formula & space group & system & method & remark & result \\
\hline
rhombohedral Sc5 Te8 & R$\bar{3}$m, no. 166 & - & ML-r2SCAN meta-GGA & - & incompressibility 33.9 GPa \\
cubic N1 Y3 Zr1 & Pm$\bar{3}$m, no. 221 & - & ML-r2SCAN meta-GGA & - & incompressibility 79 GPa \\
orthorhombic Cu1 Nb1 S3 & Pnma, no. 62 & hydrogen interstitial (H$_{\mathrm{i}}$) & ML-r²SCAN with HSE06 band edges & further charges may be stable & (+/0) donor level above the valence band 0.91 eV \\
orthorhombic Bi1 Ni1 Te1 & Pca2$_{1}$, no. 29 & - & ML-r2SCAN meta-GGA & - & estimated energy gap 0.00 eV \\
ThSn4Co & P-6m2 & (11-20) surface & ML-r2SCAN meta-GGA & - & E$_{vac}$ − E$_{F}$ 4.09 eV \\
rhombohedral C2 Mo1 Se4 W3 & R$\bar{3}$m, no. 166 & - & ML-r²SCAN+rVV10 & - & incompressibility 83 GPa \\
melt-quenched amorphous Si$_{0.52}$B$_{0.39}$Ge$_{0.09}$O$_{x}$ & - & - & ML-r²SCAN with HSE06's shift & a learned potential made the glass; this method failed a lab check & estimated optical band gap (Tauc) 6.83 eV \\
orthorhombic Au2 Fe5(100) & Cmc2$_{1}$, no. 36 & - & ML-r²SCAN+rVV10 & - & surface energy σ 1.81 J m⁻² \\